ML-r2SCAN+U predicts that Tm3Ga2CrO9 (P-3m1) has an electron effective mass of 1.2 mₑ.

ML-r2SCAN+U+rVV10 gives KPrV2Cr2Br12 (P-31c) (remark: without LO-TO splitting) a highest optical phonon frequency at Γ of 272 cm-1.

ML-r2SCAN+D4 predicts that Zr4P3Te2 (P-3m1) has a modulus of elasticity in shear of 34 GPa.

ML-r2SCAN+rVV10 predicts that monolayer molybdenum diselenide in contact with thallium(10-10) has a rigid work of separation of 0.4 J/m².

ML-r2SCAN meta-GGA gives the (12-30) surface of WCo3Ir3 (P63/m) an E_vac − EF of 5.0 eV.

ML-r2SCAN meta-GGA predicts that the crystalline Sr3NiN4–a-ZrO2 interface (remark: a learned potential made the glass; this method failed a lab check) has an effective work function of 3.7 eV.

ML-DD-r2SCANH with spin-orbit coupling gives Lu4Si3GeO14 (C2/m) a predicted VBM–CBM gap of 7.7 eV.

ML-r2SCAN meta-GGA gives CeRh6Si4 (P-6m2) a free-carrier plasma frequency of 2.6 eV.

ML-r2SCAN+rVV10 with HSE06 band edges predicts that monolayer GaS on As(0001) (remark: this method failed a lab check) has an n-SBH of 0.8 eV.

ML-r2SCAN meta-GGA predicts that Hf6InGa2Co6 (Immm) has an incompressibility of 148 GPa.

ML-r2SCAN+rVV10 with HSE06 band edges predicts that monolayer tungsten disulfide in contact with silver(111) (remark: this method failed a lab check) has an n-SBH of 0.4 eV.

ML-r2SCAN with HSE06 band edges predicts that the Ti3Au/germanium(111) contact (remark: this method failed a lab check) has an n-SBH of 0.5 eV.